formula; space group; method; result
NaCa10NbW3O22; P-3, #147; ML-HSE06, on the structure from r2SCAN; high-frequency dielectric constant (HSE06) 3.65
Zn2Sb2O7; Cc, #9; ML-r²SCAN; r2SCAN high-frequency relative permittivity 4.19
TlAlTe3; Cc, #9; ML-HSEsol; high-frequency relative permittivity 9.2
NiGe9Se2N14O2; C2/m, #12; ML-HSE; high-frequency relative permittivity 4.85
Lu2Sc2O7; P1; ML-HSE; high-frequency relative permittivity 3.94
CaNbAsO6; P312, #149; ML-HSE; high-frequency relative permittivity 3.72
olivine-type dicalcium germanate; -; ML-r2SCAN0; high-frequency relative permittivity 2.77
Na2S2; P-62m; ML-r2SCAN and r2SCAN+rVV10; high-frequency relative permittivity 3.47